Learned estimates of DFT results for possibly hypothetical materials (not first-principles results).

## Mg₄GeS₆ in Cc
ML-r2SCAN results
static permittivity: 9

## Ba2Na2CoO2Se2 in P-1
ML-r2SCAN and PBEsol+U results
static permittivity: 13

## Rb2(N3)I in Cmcm
ML-r2SCAN results
static permittivity: 5.5

## Pr4Nd2W6O27 in P21/c
ML-HSE06 results
static permittivity: 12

## MgMn3TiO8 in P1
ML-r2SCAN+U, with HSE06's ε∞ results
static permittivity: 14

## NaAsTeO₆ in P3̄1c
ML-r2SCAN results
static permittivity: 7

## Rb₁₂Ge₃WSe₁₆ in P2₁/m
ML-r2SCAN results
static permittivity: 8

## Mg₃Zn₉P₄N₄ in I4̄m2
ML-r2SCAN results
static permittivity: 28